Approximate values from a learned model (not calculations)

triclinic C10H11Th3O2 (P-1, No. 2) by ML-r²SCAN+rVV10 -> electron effective mass m* 6 m_e